Approximate values from a learned model (not calculations):

ML-r²SCAN+U+rVV10 gives trigonal Mn2PdS6 [P-31m] a bulk elastic modulus of 42 GPa.
ML-r²SCAN gives Na12Zr9Se2S [P-1] a bulk elastic modulus of 22 GPa.
ML-r²SCAN+U predicts that PbCaTaVO6 [P1] has a bulk elastic modulus of 152 GPa.
ML-r²SCAN predicts that Ti3Fe4Ga7Si [R-3m] has a bulk elastic modulus of 124 GPa.